Machine-learning estimates for materials that may not exist:

Gd12Cu11O36 (P-1) by ML-DFT-r2SCAN -> estimated band-gap energy 0.04 eV
CsGdZnSe3 (Cmcm) by ML-DFT-r2SCAN -> high-frequency dielectric constant ε_∞ (r2SCAN) 5.02
monolayer h-BN on MoSi2(110) by ML-r2SCAN+rVV10 -> W_ad (unrelaxed) 0.36 J/m^2
bilayer FePS3 by ML-r2SCAN+rVV10 (remark: this method failed a lab check) -> interfacial work of separation 0.269 J/m^2
Al2O3(01−12) (corundum structure) with a K(110) overlayer by ML-r2SCAN+rVV10 with HSE06 band edges -> E_c − E_F at the interface 2.75 eV
Mg2ScAlO5 (Ima2) by ML-DFT-r2SCAN (remark: without LO-TO splitting) -> maximum zone-center phonon frequency (no LO-TO splitting) 808 cm^-1
interface of PbZrO3 with AgTaxSb1−xO3 (x = 0.75) grown on PbZr0.5Ti0.5O3(001) by an ML model of a dielectric-dependent hybrid+SOC (remark: this method failed a lab check) -> conduction-band offset (AgTa0.75Sb0.25O3 minus PbZrO3) -0.46 eV
Ca3RuIn3Ge2 (P-62m) by ML-DFT-r2SCAN -> plasma energy ħω_p 3.04 eV
Ti2FeGe2 (C2/m), (001) surface by an ML model of the study of adsorption in HSE06+D4 (starting from r2SCAN's structures) -> O* adsorption energy ΔE_ads (hybrid DFT, HSE06+D4) -1.10 eV
ZrGa2/AlN(000-1) interface by ML-r2SCAN with HSE06 band edges (remark: this method failed a lab check) -> E_c − E_F at the interface 2.39 eV
Ba2CaPt4Ga3 (P-4m2) by ML-DFT-r2SCAN -> formation energy from the elements -0.87 eV/atom
amorphous Sb38Sr35Y27 oxynitride with 35% N by ML-DFT-r2SCAN (remark: a learned potential made the glass) -> energy of formation -2.05 eV/atom
BiVO3F (P21/c) by ML-r2SCAN+U -> estimated band-gap energy 1.80 eV
hafnium germanate (HfGeO4) (P-4m2), oxygen diffusion via vacancies, ion charge: -2, path: the easiest by ML-HSE06 on a learned potential's paths -> migration barrier E_m 0.87 eV
CsCuCd2F10·2H2O (P1) by ML-GW (G0W0@HSE06) -> estimated band-gap energy 5.70 eV
GaN–Ti0.8P0.2O2.1 interface by ML-r2SCAN with hybrid band edges (remark: a learned potential made the glass; this method failed a lab check) -> conduction-band offset ΔE_c (barrier for electrons) 1.01 eV
NdMoO4Br (P-1), Se_{Br} defect by ML-DFT-HSE06 (remark: further charges may be stable; 4f levels left out) -> (+/0) defect level above the top of the valence band 1.56 eV
Ag28H26O (R3m), Vac_{Ag}⁰ defect, μ_Ag at the Ag-rich limit by ML-r2SCAN+rVV10 -> formation enthalpy 0.11 eV
Mg2CdSb6 (I4122) by ML-r2SCAN+rVV10 (remark: without LO-TO splitting) -> maximum zone-center phonon frequency (no LO-TO splitting) 238 cm^-1
V2O5(001) (shcherbinaite structure) with an Al3Sc(111) overlayer by ML-r2SCAN+rVV10 with HSE06 band edges -> E_c − E_F at the interface 0.33 eV
BSb3H14Se8 (P-1) by ML-r2SCAN+rVV10 -> estimated band-gap energy 2.02 eV
K3SnAs3 (Cm) by ML-r2SCAN+rVV10 -> formation energy from the elements -0.54 eV/atom
Ti2Cu3/β-Ga2O3(100) interface by ML-r2SCAN with HSE06 band edges (remark: this method failed a lab check) -> E_c − E_F at the interface 0.13 eV
Tl2ScI5 (Pnma) by ML-DFT-r2SCAN -> high-frequency dielectric constant ε_∞ (r2SCAN) 5.50